Surrogate-model predictions

Task: estimate the surrogate HSE06 result for a nearest-neighbor pair of a Mo atom occupying a Ga site and a Li atom occupying a Ga site in β-Ga2O3.
Answer: pair binding energy at total charge +1 2.23 eV

Q: What does estimated HSE06 give for a cobalt interstitial beside substitutional arsenic on the silicon sublattice in β-SiC?
A: The binding energy (positive if they attract) (As_Si(+1) + Co_i(+1) → As_Si–Co_i(+2)) is -0.62 eV.

Task: estimate the estimated HSE06 result for Pd on Si's site next to Pd on Si's site in silicon.
Answer: binding energy of the complex formed via Pd_Si(-1) + Pd_Si(-1) → Pd_Si–Pd_Si(-2) 1.04 eV

Task: estimate the ML-estimated HSE06 result for the first-neighbour pair formed by Be at an interstitial site and an extra F atom between lattice sites in SiGe, ordered as zinc blende (the real alloy is random).
Answer: binding energy for all-neutral constituents 1.02 eV

Q: What does ML-estimated HSE06 give for the O interstitial next to a vacancy on the Ga sublattice in wurtzite GaN (P63mc)?
A: The binding energy for v_Ga(+1) + O_i(0) → v_Ga–O_i(+1) is 2.72 eV.

Task: estimate the estimated HSE06 result for an In atom occupying a Zn site next to In at a Zn site in ZnTe (F-43m).
Answer: equilibrium binding energy at the valence band's top -0.23 eV

Q: What does ML-HSE06 give for a Zn atom occupying an In site beside a B atom occupying an In site in zinc-blende InP?
A: The binding energy of the complex formed via B_In(0) + Zn_In(-1) → B_In–Zn_In(-1) is -0.05 eV.

Task: estimate the ML-predicted HSE06 result for the As_Al-Sn_Al pair in α-Al2O3.
Answer: pair binding energy at total charge +3 -0.87 eV

Q: What does ML-estimated HSE06 give for Si on Ga's site next to interstitial Cr in zinc-blende GaAs?
A: The binding energy (positive if they attract) (Si_Ga(+1) + Cr_i(+1) → Si_Ga–Cr_i(+2)) is -0.25 eV.

Q: What does ML-predicted HSE06 give for Ga substituting for Ge immediately neighbouring a single Se atom replacing O in quartz-type GeO2?
A: The binding energy (positive if they attract) (between neutral defects) is 1.84 eV.

Task: estimate the surrogate HSE06 result for a complex of one Mo atom in place of a host In atom and Na on the In sublattice at nearest-neighbour separation in bixbyite In2O3.
Answer: binding energy (positive if they attract) (Fermi level at the host's own trapped hole's level) 0.76 eV

Q: What does ML-predicted HSE06 give for a nearest-neighbor pair of K on the Si site and a Hf_Si substitution in α-quartz SiO2 (P3221)?
A: The binding energy (positive if they attract) (Hf_Si(0) + K_Si(+1) → Hf_Si–K_Si(+1)) is 1.05 eV.

Q: What does ML-HSE06 give for Be on Sn's site next to K on Sn's site in α-SnO (P4/nmm)?
A: The binding energy at E_F = mid-gap is 0.65 eV.

Q: What does ML-estimated HSE06 give for the La_Hf-Cr_i complex in monoclinic HfO2 (P21/c)?
A: The binding energy (positive if they attract) (La_Hf(-1) + Cr_i(+3) → La_Hf–Cr_i(+2)) is 1 eV.

Q: What does estimated HSE06 give for the nearest-neighbour configuration of Be substituting for In and an empty Zn lattice site in crystalline InGaZnO4, with Ga and Zn ordered in rows?
A: The complex binding energy for total charge +1 is 0.82 eV.

Task: estimate the surrogate HSE06 result for the 1NN complex of a single Pt atom replacing C with Al at a site normally held by C in C (Fd-3m).
Answer: reaction energy gain for Al_C(-1) + Pt_C(+1) → Al_C–Pt_C(0) 2.43 eV

Task: estimate the ML-HSE06 result for Sb on Ge's site next to interstitial Mn in α-Ge.
Answer: pair binding energy for a Fermi level at the valence band's top -0.4 eV

Task: estimate the estimated HSE06 result for one Na atom in place of a host Hf atom with the Na_Zr substitutional defect as its nearest neighbour in Hf0.5Zr0.5O2 in hafnia's polar orthorhombic form, with Hf and Zr in alternate (001) planes.
Answer: binding energy with pair and constituents neutral 1.33 eV

Q: What does ML-HSE06 give for one Mg atom in place of a host Zn atom as a nearest neighbour of the Se-on-O substitution in wurtzite ZnO?
A: The binding energy with the Fermi level at the conduction band's bottom is -0.21 eV.

Q: What does surrogate HSE06 give for Cu on Hf's site next to interstitial F in HfSiO4 (I41/amd)?
A: The charge-neutral pair binding energy is 1.75 eV.

Task: estimate the surrogate HSE06 result for an extra, interstitial Cl atom beside a Si atom occupying a P site in zinc-blende GaP.
Answer: binding energy (positive if they attract) (Si_P(-1) + Cl_i(-1) → Si_P–Cl_i(-2)) -0.13 eV

Q: What does estimated HSE06 give for Mg on the Mo site paired with a H interstitial in 2H-MoS2 (P63/mmc)?
A: The binding energy when E_F lies at the conduction band's bottom is 0.69 eV.

Q: What does ML-predicted HSE06 give for the B-on-Mg substitution and the C_i defect side by side in MgO (Fm-3m)?
A: The complex binding energy with E_F at the valence band's top is 0.97 eV.